# Estimates from a network trained on simulations for possibly hypothetical materials

[ML-r2SCAN+rVV10 with HSE06 band edges] P63/mmc Ti3AlC2(0001) on R-3c InF3(0001) (remark: this method failed a lab check): electron barrier = 0.13 eV
[ML-r2SCAN+rVV10 with HSE06 band edges] α-Li3N(10-10) contacted by hexagonal NbSe2(0001) (remark: this method failed a lab check): electron barrier = 1.39 eV
[ML-r2SCAN+rVV10 with HSE06 band edges] tetragonal Ba2ZnN2(001) contacted by hexagonal La(0001) (remark: this method failed a lab check): electron barrier = 0.20 eV
[ML-r2SCAN+rVV10 with HSE06 band edges] orthorhombic Si2CN4(100) contacted by trigonal Ta2C(0001) (remark: this method failed a lab check): electron barrier = 2.92 eV